Crystal, Method, Remark, Result
"interface of β-(In0.125Ga0.875)2O3 with β-Al0.5In0.5GaO3, (010) orientation, at the in-plane lattice constant of β-AlIn0.5Ga0.5O3", an ML model of a dielectric-dependent hybrid+SOC, this method failed a lab check, valence band offset Ev(β-In0.25Ga1.75O3) − Ev(β-Al0.5In0.5GaO3) -0.22 eV
"interface of PbTiO3 with Ba0.5Sr0.5Sn0.75Ge0.25O3, (001) orientation, at the in-plane lattice constant of Y0.5Bi0.5ScO3", an ML model of a dielectric-dependent hybrid+SOC, this method failed a lab check, valence band offset Ev(PbTiO3) − Ev(Ba0.5Sr0.5Sn0.75Ge0.25O3) 1.56 eV
"interface of K0.5Na0.5TaO3 with AgNbO3, (001) orientation, at the in-plane lattice constant of BiScO3", an ML model of a dielectric-dependent hybrid+SOC, this method failed a lab check, valence band offset Ev(K0.5Na0.5TaO3) − Ev(AgNbO3) -0.80 eV
"interface of La0.5Y0.5Al0.5Sc0.5O3 with La0.5Y0.5Al0.25Sc0.75O3, (001) orientation, at the in-plane lattice constant of PbTiO3", an ML model of a dielectric-dependent hybrid+SOC, this method failed a lab check, valence band offset Ev(La0.5Y0.5Al0.5Sc0.5O3) − Ev(La0.5Y0.5Al0.25Sc0.75O3) -0.08 eV
β-Al1.5Ga0.5O3/β-Al0.25In0.5Ga1.25O3 on β-Al0.5In0.25Ga1.25O3(−201), an ML model of a dielectric-dependent hybrid+SOC, this method failed a lab check, valence band offset Ev(β-Al1.5Ga0.5O3) − Ev(β-Al0.25In0.5Ga1.25O3) -0.67 eV
La0.5Bi0.5Al0.5Sc0.5O3/PbTiO3 on SrTiO3(001), an ML model of a dielectric-dependent hybrid+SOC, this method failed a lab check, valence band offset Ev(La0.5Bi0.5Al0.5Sc0.5O3) − Ev(PbTiO3) -0.46 eV
"interface of β-(Al0.625Ga0.375)2O3 with β-(Al0.75In0.25)2O3, (010) orientation, at the in-plane lattice constant of β-Al0.75In0.25GaO3", an ML model of a dielectric-dependent hybrid+SOC, this method failed a lab check, valence band offset Ev(β-Al1.25Ga0.75O3) − Ev(β-Al1.5In0.5O3) 0.18 eV
"interface of K0.5Na0.5NbO3 with PbTiO3, (001) orientation, at the in-plane lattice constant of KTaO3", an ML model of a dielectric-dependent hybrid+SOC, this method failed a lab check, valence band offset Ev(K0.5Na0.5NbO3) − Ev(PbTiO3) -0.99 eV